{"formula": "CoSb2O4", "sg": "P42/mbc", "case": "(210) surface, from the bulk band edges", "xc": "ML-HSE06", "ionization energy [eV]": 6.22}
{"formula": "monoclinic GaNbO8Sr4 (001)", "sg": "P21/c, #14", "case": "from the bulk band edges", "xc": "ML-r2SCAN", "ionization energy [eV]": 4.48}
{"formula": "LuVO4", "sg": "I41/amd", "case": "(001) surface, from the bulk band edges", "xc": "ML-r2SCAN", "ionization energy [eV]": 7.98}
{"formula": "monoclinic CuNbO3 (42-3)", "sg": "C2/m, #12", "case": "from the bulk band edges", "xc": "ML-r2SCAN", "ionization energy [eV]": 6.07}
{"formula": "monoclinic Ag8Cd4Si3SnTe16 (11-2)", "sg": "P21, #4", "case": "from the bulk band edges", "xc": "ML-r2SCAN", "ionization energy [eV]": 5.28}
{"formula": "monoclinic AsS2Sb2 (100)", "sg": "C2/m, #12", "case": "from the bulk band edges", "xc": "ML-HSE06", "ionization energy [eV]": 4.78}
{"formula": "rhombohedral AuO2Y (01-15)", "sg": "R-3m, #166", "case": "from the bulk band edges", "xc": "ML-r2SCAN", "ionization energy [eV]": 4.91}
{"formula": "orthorhombic Cl2NpO (015)", "sg": "Immm, #71", "case": "from the bulk band edges", "xc": "ML-r2SCAN", "ionization energy [eV]": 6.77}
{"formula": "Ge4V4Re2O25", "sg": "P-1", "case": "(010) surface, from the bulk band edges", "xc": "ML-HSE06", "ionization energy [eV]": 9.83}
{"formula": "rhombohedral O6Y2 (0001)", "sg": "R-3c, #167", "case": "from the bulk band edges", "xc": "ML-r2SCAN", "ionization energy [eV]": 6.47}
{"formula": "tetragonal Cl4F11INp2O2 (211)", "sg": "I41md, #109", "case": "from the bulk band edges", "xc": "ML-r2SCAN", "ionization energy [eV]": 7.81}
{"formula": "monoclinic cadmium tetraphosphide (CdP4)", "sg": "P21/c, #14", "case": "(10-2) face, from the bulk band edges", "xc": "ML-HSE06", "ionization energy [eV]": 4.64}
{"formula": "monoclinic B16GdLu7O36 (010)", "sg": "Pm, #6", "case": "from the bulk band edges", "xc": "ML-HSE06", "ionization energy [eV]": 8.04}
{"formula": "hexagonal beryllium oxide (BeO)", "sg": "P63/mmc, #194", "case": "(10-12) face, from the bulk band edges", "xc": "ML-HSE06", "ionization energy [eV]": 8.49}
{"formula": "monoclinic calcium pyrophosphate (Ca2P2O7)", "sg": "C2/m, #12", "case": "(11-1) face, from the bulk band edges", "xc": "ML-HSE06", "ionization energy [eV]": 8.30}
{"formula": "bütschliite C2CaK2O6 (01-12)", "case": "from the bulk band edges", "xc": "ML-r2SCAN", "ionization energy [eV]": 5.07}